The numbers that follow are not calculations or measurements: all are machine-learned estimates of what the specified method would give. Some random noise has been added.

If you need the pair dissociation energy (energy needed to split the neutral pair into isolated neutral defects) for Mn on the Zn sublattice and a single Sb atom replacing O side by side in wurtzite ZnO, ML-estimated HSE06 gives 2.3 eV.
The entry for substitutional S on the Ge site placed at the Nb-on-Ge(111) interface (remark: an idealized interface) records the ML-estimated r2SCAN interfacial segregation energy as about -3.4 eV.
For substitutional S at the plane of contact between ZrVSi (relaxed from COD 9008332) and SiGe(110) (remark: an idealized interface), ML-estimated r2SCAN gives the interface segregation energy as -3.52 eV.
The ML-estimated HSE06 functional places the binding energy for the 1NN complex of Ge substituting for Be with an extra W atom between lattice sites in wurtzite BeO (remark: all defects neutral) at -0.60 eV.
ML-estimated HSE06 puts the pair binding energy (neutral charge states, negative if unbound) for GaN in which the V_Ga defect has captured a single Ni interstitial at 7.5 eV.
The short answer is that the ML-estimated r2SCAN+rVV10 relaxed separation work (lower of the values for leaving the impurity on the film or on the substrate) for W(110) on LaAlO3(10-14) (rhombohedral perovskite structure) with 11.1 Si atoms per square nanometre trapped beneath the film (remark: this method failed a lab check: a work of adhesion's change between two substrates) is 2.15 J/m2.
The ML-estimated HSE06 result for the neutral-pair binding energy (positive when the pair is more stable than its separate neutral parts) of a vacant N site as a nearest neighbour of the Re-on-Ga substitution in GaN (P63mc) is 1.2 eV.
Density functional theory with ML-estimated r2SCAN puts the relaxed interfacial work of separation for an overlayer of Cr(110) on ThO2(110) (fluorite structure) with 0.17 ML of Si at the buried interface (remark: not checked against measurements) at 1.69 J/m².
For the interface segregation energy for the B_Si substitutional defect sitting between the ScP (relaxed from COD 2310238) film and the Si(001) surface (remark: an idealized interface), the ML-estimated r2SCAN value is -0.5 eV.
For Mo(110) on Ni2Si(100) (Co2Si structure) with 12.9 atoms/nm² of O where the two meet (remark: not checked against measurements), the ML-estimated r2SCAN work of separation (relaxed separated slabs minus the joined interface, per unit area, with the impurity on its preferred side) is 0.66 J/m².
Our ML-estimated r2SCAN+rVV10 estimate of the work of separation for the Bi(0001)/monoclinic tungsten trioxide-type WO3(-101) interface with Cl at a coverage of 1.17 ML (remark: this method failed a lab check: a work of adhesion's change between two substrates) is about 0.4 J/m2.
The entry for one As atom in place of a host Ge atom and substitutional Cl in adjacent positions in the Ge lattice records the ML-estimated HSE06 neutral-state binding energy as 1.0 eV.
The ML-estimated HSE06 number for the binding energy (cost of moving the two defects far apart, all species neutral) of a complex of a substitutional F atom and substitutional S at nearest-neighbour separation in Si is about 2.69 eV.
Based on ML-estimated r2SCAN, the segregation energy (best interface site versus semiconductor bulk, negative values favour pile-up) for interstitial Al at the junction of ZrSi and Ge(001) (remark: an idealized interface) is estimated at -2.5 eV.
If ML-estimated HSE06 is used for interstitial Cu added to a vacant site bordered by one S in substitutional positions in Ge, the resulting interstitial detachment energy (cost of moving the added interstitial far from the cluster, all species neutral) is 3.2 eV.
